Machine-learning estimates, not calculations

monoclinic HfO2 in P21/c, No. 14, defect pair of yttrium replacing hafnium and a cobalt interstitial by ML-HSE (remark: shallow levels aren't counted) -> charge-state transition level (-/2-) under the CBM 0.39 eV